Machine-learning estimates, not calculations

Within ML-r2SCAN+rVV10, Mo2N(001) covered by V3Sb(100) is found to have a work of separation per unit area of 3.75 J/m2.
Within ML-r2SCAN+rVV10, Pm-3m LaCd(100) on P-6m2 MoC(11-20) is found to have a work of separation per unit area of 3.12 J/m2.